Machine-learning estimates, not calculations

Fd-3m LaRh2(111) on Pm-3m LuMg(110) / surrogate r2SCAN+rVV10 / ideal work of separation (W_sep): 2.62 J/m²
P63/mmc Pt2B(0001) on Fm-3m Li2Se(111) / surrogate r2SCAN+rVV10 (remark: this method failed a lab check: work of separation) / ideal work of separation (W_sep): 0.92 J/m²